In place of calculations or measurements, all entries below give a machine-learned model's estimate of what the named method would yield. Some random noise has been added.

For a single B interstitial at the interface of Ge(001) with an overlayer of LaGa2 (remark: an idealized interface), surrogate r2SCAN gives the best-site segregation energy as -2.45 eV.
At the surrogate r2SCAN+rVV10 level, the work of separation (relaxed, with the impurity staying on whichever surface gives the lower energy) for an overlayer of Bi(0001) on Mo-ended rhombohedral MoB2-type MoB2(0001) with Al at 13.5 atoms per nm² at the buried interface (remark: this method has passed no lab check, and failed one on pairs that react) is about 1.0 J/m².
Result for As on the Si sublattice immediately neighbouring an interstitial Pd atom in SiGe, ordered as zinc blende (the real alloy is random), surrogate HSE06 level, pair binding energy (energy of the isolated neutral defects minus that of the neutral pair): 0.6 eV.
For a system consisting of the Nb(110)/La2O3(0001) (A-type sesquioxide structure) junction incorporating 8.6e14 S atoms per square centimetre (remark: this method failed a lab check: a work of adhesion's change between two substrates), the surrogate r2SCAN+rVV10 work of separation (relaxed separated slabs minus the joined interface, per unit area, with the impurity on its preferred side) is 0.53 J/m2.
For an extra Pd atom between lattice sites attached to a vacancy decorated with four Sb on adjacent substitutional sites in germanium (remark: all defects neutral), the surrogate HSE06 stepwise interstitial binding energy is 1.2 eV.
The surrogate HSE06 number for the pair binding energy of the nearest-neighbour pair of Pt substituting for Ge and the Ni interstitial in SiGe (F-43m) (remark: all defects neutral) is 1.5 eV.
Here the pair stabilization energy (energy saved by combining two neutral defects into a neutral complex) for Na at a site normally held by Sc paired with a single S interstitial at nearest-neighbour distance in Sc2O3 (Ia-3) is given by surrogate HSE06 as 2.21 eV.
What does surrogate HSE06 give for the binding energy of a single As atom replacing Si in the first coordination shell of the Mo_i defect in Si (remark: all defects neutral)? 0.4 eV.
The dopant segregation energy (positive if the dopant prefers the semiconductor interior to every interface site) for an interstitial O atom at the interface that Si(111) forms with V3Pd (relaxed from COD 1523039) (remark: an idealized interface), according to surrogate r2SCAN, is -0.3 eV.
With surrogate r2SCAN, the interface segregation energy for Ge substituting for Si at the interface of YZn3 on Si(110) (remark: an idealized interface) is about -0.4 eV.
Based on surrogate r2SCAN, the dopant segregation energy (positive if the dopant prefers the semiconductor interior to every interface site) for interstitial Ru at an interface site in the YPt2/Si(110) stack (remark: an idealized interface) is estimated at -2.19 eV.
Within surrogate r2SCAN, the bulk-to-interface transfer energy (dopant energy at the best interface site minus that in the semiconductor) for the IrGe/Si(111) heterointerface hosting the Pt_i defect (remark: an idealized interface) comes to about -1.85 eV.
